Surrogate-model predictions

AlB2-type ThNi2(10-11)/trigonal GeO2(10-11) by ML-r²SCAN+rVV10 (remark: this method failed a lab check: work of separation) → work of interfacial separation 2.87 J/m^2
Pm-3m TiRe(100) on I-4 BPO4(100) by ML-r²SCAN+rVV10 (remark: this method failed a lab check: work of separation) → work of interfacial separation 1.06 J/m^2
β-Co(100)/tetragonal CsAuCl3(112) by ML-r²SCAN+rVV10 (remark: this method failed a lab check: work of separation) → work of interfacial separation 1.75 J/m^2
CoAl(110) deposited on Ga2O3(100) (β-gallia type) by ML-r²SCAN+rVV10 (remark: this method failed a lab check: a work of adhesion's change between two substrates) → work of separation (WoS) 0.87 J/m^2
Pm-3m ZrRh3(100) on Im-3m Mo(100) by ML-r²SCAN+rVV10 → work of interfacial separation 5.03 J/m^2
hexagonal Zn(10-10)/hexagonal Cr2AlC(0001) by ML-r²SCAN+rVV10 → work of interfacial separation 3.66 J/m^2
hexagonal AlB2(10-12)/tetragonal V3B2(100) by ML-r²SCAN+rVV10 → work of interfacial separation 5.09 J/m^2
P63/mmc Ti(10-11) on Cmcm YGe(010) by ML-r²SCAN+rVV10 → work of interfacial separation 3.13 J/m^2
trigonal SrMg2N2(0001)/α-B6O(0001) by ML-r²SCAN+rVV10 → work of interfacial separation 1.09 J/m^2
rhombohedral LiCoO2(0001)/cubic PbTiO3(100) by ML-r²SCAN+rVV10 → work of interfacial separation 1.58 J/m^2
P-3m1 La2O3(01-11) on Fm-3m CeO2(111) by ML-r²SCAN+rVV10 → work of interfacial separation 1.44 J/m^2
orthorhombic CoGe2(110)/tetragonal BaNb4O6(100) by ML-r²SCAN+rVV10 → work of interfacial separation 2.74 J/m^2